# Properties predicted by machine learning for known or invented materials (not simulated directly)

Calculations on the interface of Ga0.9375In0.0625As with AlP0.5As0.5, pseudomorphic on InP(001) with ML-HSE06 + SOC (remark: this method failed a lab check) yield a band offset VBM(In0.0625Ga0.9375As) − VBM(AlAs0.5P0.5) of 0.65 eV. Calculations on a (110) slab of Y8Ag5 (I-43m) with ML-RPBE yield a RPBE ΔE_ads(*S) of -3.71 eV. Calculations on a (10-1) slab of bismuth telluride (P21/m) (from the bulk band edges) with ML-hybrid DFT (HSE06) yield an E_vac − E_VBM of 5.27 eV. With ML-hybrid DFT (HSE06), we obtain for Cr7V9O24 (P1) an ion-clamped dielectric constant of 5.98. With ML-r²SCAN+rVV10, we obtain for C10H10Mn2O8S2 (P21/c) a hole mass of 16.9 m_0. Calculations on the Ni3Pt/a-ZrO2 interface with ML-DFT (r2SCAN) (remark: a learned potential made the glass; this method failed a lab check) yield an effective gate work function φ_m,eff of 4.55 eV. With ML-r²SCAN+U, with HSE06's ε∞, we obtain for Cu2AgTiF6 (P21/c) a static dielectric constant ε_0 of 9.9. With ML-DFT (r2SCAN), we obtain for a (001) slab of Y2SeO6 (P2/c) (from the bulk band edges) an E_vac − E_VBM of 6.35 eV. Calculations on substitutional zirconium on the scandium site (Zr_Sc) in CuScS2 (P3m1) with ML-DD-RSH-CAM (remark: further charges may be stable) yield a transition level ε(1+/0) measured from the VBM of 1.79 eV. With ML-DFT (r2SCAN), we obtain for Al0.57Si0.27Hf0.08Ti0.08O1.715 glass (remark: a learned potential made the glass) a static relative permittivity of 8.4. With ML-r²SCAN+rVV10 with HSE06 band edges, we obtain for a KDyS2(0001)/BaO(100) heterostructure (remark: 4f levels left out) a band offset VBM(KDyS2) − VBM(BaO) of 0.59 eV. Calculations on the (112) surface of Ca3Mg4Zn12Au2 (P4/nmm) with ML-DFT (r2SCAN) yield an E_vac − E_F of 3.61 eV.